## MoTe<sub>2</sub> monolayer/Tl (0001) interface
ML-r²SCAN+rVV10 results
work of separation without relaxation: 0.48 J/m^2

## Ge (111) covered by V<sub>2</sub>AlC
ML-r2SCAN results
γ<sub>int</sub>: 0.60 J/m^2

## AgAlS2 in Pna21, interstitial Al, in the growth that favours it most
ML-r²SCAN with HSE06 band edges results
remark: further charges may be stable
energy of defect formation with the Fermi level at the gap centre: 3.63 eV

## NiCr<sub>2</sub>Te<sub>6</sub> in No. 12
ML-r2SCAN results
ΔE<sub>f</sub>: -0.31 eV per atom

## non-crystalline As<sub>8</sub>Te<sub>69</sub>Se<sub>23</sub>
ML-r²SCAN with HSE06's shift results
remark: a learned potential made the glass; this method failed a lab check
estimated optical band gap (Tauc): 0.60 eV

## YBi<sub>4</sub> in No. 166, Bi and Y on each other's sites, charge: 0
ML-r²SCAN+rVV10 results
formation energy of a close antisite pair: 1.52 eV

## amorphous Ti69B31 at 2.184 g/cm³
ML-r²SCAN+rVV10 results
remark: a learned potential made the glass
per-atom formation energy: -0.20 eV per atom

## Bi3Pt on amorphous HfSiO4
ML-r2SCAN results
remark: a learned potential made the glass
ideal work of separation with unrelaxed surfaces: 0.14 J/m^2

## Ba<sub>6</sub>Sr<sub>3</sub>Ni<sub>4</sub>Rh<sub>3</sub>W in No. 65
ML-r2SCAN results
rigidity modulus: 10.3 GPa

## non-crystalline 26.2B<sub>2</sub>O<sub>3</sub>-42.8SiO<sub>2</sub>-11.7Al<sub>2</sub>O<sub>3</sub>-19.3GeO<sub>2</sub> (mol%)
ML-r²SCAN+rVV10 results
remark: a learned potential made the glass
density (d): 2.40 g cm⁻³

## Y<sub>14</sub>As<sub>3</sub>P<sub>5</sub>Se<sub>6</sub>S<sub>2</sub> in No. 26
ML-PBEsol results
intrinsic resistivity at 300 K: 24.6 μΩ·cm

## Ba in the Cu matrix (T = 700 K)
ML-r2SCAN results
ΔG<sub>seg</sub> at grain boundaries: -2.29 eV